Estimated by a model fitted to DFT

R-3 CaPtF6(01-12) on P-3m1 Ba5Ta4O15(0001) was studied in surrogate r²SCAN+rVV10, where its interfacial work of separation equals 0.47 J/m^2.

the orthorhombic KCuO2(010)/tetragonal BaS3(100) interface was studied in surrogate r²SCAN+rVV10, where its interfacial work of separation equals 0.22 J/m^2.

the fcc Pd(111)/orthorhombic NiSi(011) interface was studied in surrogate r²SCAN+rVV10, where its interfacial work of separation equals 4.13 J/m^2.

Within surrogate r²SCAN+rVV10, the α-V3S(100)/pyrite-type RuTe2(100) interface (remark: this method failed a lab check: work of separation) is found to have an interfacial work of separation of 2.27 J/m^2.

Within surrogate r²SCAN+rVV10, P-62m TaN(11-20) on Pna21 BeSiN2(100) (remark: this method failed a lab check: work of separation) is found to have an interfacial work of separation of 2.55 J/m^2.

Within surrogate r²SCAN+rVV10, F-43m CuI(110) on P-3m1 BaMg2Sb2(0001) is found to have an interfacial work of separation of 0.53 J/m^2.

Within surrogate r²SCAN+rVV10, Fm-3m Pt(110) on Pm-3m Ni3Si(110) is found to have an interfacial work of separation of 5.03 J/m^2.

Pm-3m TiIr3(111) on Fm-3m Pt(100) was studied in surrogate r²SCAN+rVV10, where its interfacial work of separation equals 4.93 J/m^2.

Pnma SrRuO3(010) on P63/mmc Be(0001) was studied in surrogate r²SCAN+rVV10, where its interfacial work of separation equals 3.32 J/m^2.

the tetragonal Hf2Ge(101)/trigonal Rb2PtC2(10-10) interface was studied in surrogate r²SCAN+rVV10 (remark: this method failed a lab check: work of separation), where its interfacial work of separation equals 0.38 J/m^2.

Within surrogate r²SCAN+rVV10, I4/mmm Ba2SnO4(001) on P4/nmm PbClF(001) is found to have an interfacial work of separation of 0.4 J/m^2.

Within surrogate r²SCAN+rVV10, R3m NiS(02-21) on P6/mmm YSi2(10-10) is found to have an interfacial work of separation of 1.83 J/m^2.